Compound  Space group  Case  Method  Remark  Result
GaZn2CoO6  C2/c  -  ML-r2SCAN+rVV10  -  modulus of elasticity in shear 62 GPa
Sr0.5Pb0.5Hf0.5Sn0.5O3–potassium tantalate heterointerface on KNbO3(001)  -  -  an ML model of a dielectric-dependent hybrid + spin-orbit coupling  this method failed a lab check  conduction band lineup (KTaO3 measured from Sr0.5Pb0.5Hf0.5Sn0.5O3) -1.1 eV
ZnAgSr  C2/m  (001)-oriented surface  ML-r²SCAN  -  E_vac − EF 2.5 eV
V3GePb5ClO14  P-4  -  ML-HSE06  -  estimated band gap 3.9 eV
glassy Si17Hf11.3Zr5O66.7  -  -  ML-r²SCAN  a learned potential made the glass  ε(0) 9
chalcopyrite BeGeN2  -  Co-for-Ge substitution (CoGe)  ML-HSE06  further charges may be stable  E(0/+) - E_VBM 0.7 eV
nickel disilicide (111)/monolayer α-In2Se3 (tetrahedral indium down) junction  -  -  ML-r2SCAN+rVV10  -  work of separation without relaxation 0.3 J/m²
AcSbS  P21/m  -  ML-r²SCAN  -  incompressibility 63 GPa
amorphous SiO2/HfO2 with an oxide layer of 50% Eu and 50% U  -  -  ML-r²SCAN  a learned potential made the glass; this method failed a lab check; the HfO2 is largely crystalline  threshold-voltage change (ΔVTH) -0.24 V
LiMnBO3  P2  -  ML-r2SCAN+U  -  ΔHf -2.4 eV atom⁻¹
Fm-3m Au(111) on I4122 CdAs2(110), fit 2  -  -  ML-r2SCAN+rVV10 with HSE06 band edges  this method failed a lab check  Schottky barrier Φn 0.3 eV
a-Ti0.6La0.4O1.1N0.47 deposited on gallium nitride  -  -  ML-r2SCAN with hybrid band edges  a learned potential made the glass; this method failed a lab check  ΔEc (Ti0.6La0.4O1.1N0.47 minus GaN) 0.7 eV
Nb8InTe  R-3m  (0001) surface  ML-r²SCAN  -  surface energy 1.3 J/m²
Mg0.0625Cd0.0625Zn0.875O–gallium nitride heterointerface on ZnO(10−10)  -  -  ML-HSE06 + spin-orbit coupling  this method failed a lab check  valence band lineup (Mg0.0625Cd0.0625Zn0.875O measured from GaN) 0.0 eV
P-3m1 ZrS2(0001) on R-3c Ga2O3(0001)  -  -  ML-r2SCAN+rVV10  this method failed a lab check  work of separation 0.4 J/m²
KCs5Cl6  C2/m  -  ML-r2SCAN+rVV10  without LO-TO splitting  highest Γ-point phonon frequency 169 cm⁻¹
Ba3Ti3O8  P-1  neutral Ba vacancy, Ba-rich  ML-r²SCAN  -  defect formation energy 3.2 eV
C11H13BrN2O  P21  -  ML-HSE06  -  optical permittivity ε_opt 2.8
Cu2Zr2Y2O  I4/mmm  -  ML-r²SCAN  -  ΔHf -1.0 eV atom⁻¹
BL WS2  -  -  ML-r2SCAN+rVV10  this method failed a lab check  work of separation 0.34 J/m²
TiMn8ZnSiGe  P-1  -  ML-r2SCAN+rVV10  -  modulus of elasticity in shear 65 GPa
Ge3H3MnNaO6  P213  -  ML-r2SCAN+U+rVV10 and HSE06  -  static relative permittivity 5.7
amorphous Ga37Ge9Si54  -  -  ML-r2SCAN+D3  a learned potential made the glass  estimated electronic gap not counting tail states 1.8 eV
PAs  C2/c  O-for-P substitution (OP)  an ML model of the study of a defect (r2SCAN+rVV10, against HSE06's band edges)  further charges may be stable  ΔEf of the defect at midgap under optimal growth conditions for its formation 1.8 eV
Tm2GeWO8  P-3m1  Nb-for-W substitution (NbW)  ML-HSE06  further charges may be stable; 4f levels left out  acceptor ionization energy (-/0) 0.9 eV
SrHfV2MoO11  Cc  (101) surface, from the bulk band edges  ML-r²SCAN  -  E_vac − E_VBM 8.1 eV
GaPtTi  Pnma  -  ML-PBEsol  -  incompressibility 177 GPa
iridium ditelluride/monolayer bismuth oxybromide junction  -  -  ML-r2SCAN+rVV10 with HSE06 band edges  this method failed a lab check  Schottky barrier Φn 0.2 eV
Fe2Tl2Na2Se2O11  C2/m  (20-5)-oriented surface, from the bulk band edges  ML-r2SCAN+U  -  E_vac − E_VBM 6.2 eV
Zn3Zr/a-HfO2 interface  -  -  ML-r²SCAN  a learned potential made the glass  ideal work of separation with unrelaxed surfaces 1.7 J/m²
RhTa5V6  Immm  -  ML-r²SCAN  -  ΔHf -0.1 eV atom⁻¹
HfBa2OS3  I4/mmm  -  ML-r²SCAN  -  modulus of elasticity in shear 41 GPa